Estimates, from a fitted model

For each compound: ML-estimated electronic dielectric constant; ML-estimated thermal conductivity κ [W/(m K)]; ML-estimated Debye temperature [K]; ML-estimated average atomic volume [Å³]; ML-estimated band gap [eV]
Mg₂GeS₄ = 4.9 2.12 375 20.5 3.15
PdSiO3 = 3.6 12.1 380 12.60 2.73
TlH₃ (thallium hydride) (No. 62) = 5.1 2.34 157 14.75 3.64
CrHg₂O₄ (chromium mercury oxide) (No. 14) = 5.6 1.86 199 15.69 2.24
K₂MnTl₃In₃Te₈ = 8 0.448 127 34.1 1.24
Sc₂HgAs₆S₁₃ = 8 0.92 224 22.8 1.65
Ba₂Ca₂Fe₁₂O₂₂ (barium calcium iron oxide) = 4.6 4.05 450 13.12 2.06
Al₂Zn₄InSb₂N₉ = 5.2 10.0 511 12.54 2.36
PbTe₀.₈₅Eu₀.₁₅ = 24 0.78 153 33.5 0.35
SrGa₁.₉₆Y₀.₀₄B₂O₇ = 2.9 3.47 434 11.54 5.24
LiZnF3 = 2.1 3.65 464 10.26 7.84
V₄SiS₈ = 11 2.15 399 17.25 0.47
Si2Cd = 15 17.7 344 20.5 0.90
Ga₂TiO₅ (gallium titanium oxide) = 4.3 4.86 577 11.02 3.60
Sr₇Ti(BO₃)₆ = 3.0 1.88 424 12.90 3.90
GaCrBiO₆ (gallium chromium bismuth oxide) = 5.6 2.41 351 12.99 2.23
Ca₄Hf₄Sc₆Cu₃O₂₄ = 4.3 2.46 501 11.58 2.58
Al₀.₆₆In₀.₃₄N (aluminum indium nitride) = 4.7 20.4 638 11.91 3.49
Sr₆Tm₅O₁₅ (strontium thulium oxide) = 3.6 2.01 384 15.31 5.34
La₂Se₂O₉ = 3.4 2.54 366 14.00 5.30
SrSn₂P₂ (strontium tin phosphide) = 14 2.94 279 25.8 0.73
GaSb₀.₂As₀.₈ = 12 11.6 321 23.8 0.96
CaCu₃Ti₄S₁₀.₂O₁.₈ = 12 1.21 364 16.92 0.53
NBr₃ = 4.7 1.33 121 29.6 2.75